Estimates, from a fitted model

For each compound: ML-estimated hardness [GPa]; ML-estimated melting point [K]
barium bismuth sulfide BaBi$_2$S$_4$ = 1.11 1181
ordered Ca$_{0.5}$Sr$_{1.5}$Ge = 1.99 1459
TaRu2 = 8.0 2360
scandium cobalt arsenide Sc$_3$CoAs$_2$ = 7.6 1789
EuLaAgS3 = 1.80 1557
Ge2Au = 4.20 756
SiAgBi3S7 = 1.78 1044
CaTi4Cd3O12 = 8.3 1742
Cu$_{1.1}$Pt$_{0.83}$Sn$_{0.098}$Ge$_{0.042}$Bi$_{0.97}$S$_{2.96}$ = 1.71 1036
zirconium hafnium palladium antimonide Zr$_2$HfPd$_4$Sb$_4$ = 4.97 1505
titanium zirconium boride Ti$_{0.8}$Zr$_{0.2}$B$_2$ = 25.5 3328
Yb$_{0.06}$Sc$_{0.94}$BO$_3$ (R-3c) = 7.6 1931
intermetallic Ta$_{0.97}$Re$_{0.03}$ = 1.96 3077
Pd0.96Pt0.019Sc0.001Bi1.02Ag0.03Se0.94S0.02 = 2.75 989
Sc$_6$Ni$_2$SeS$_{10}$ = 4.14 1655
Br$_2$O$_5$ = 1.58 378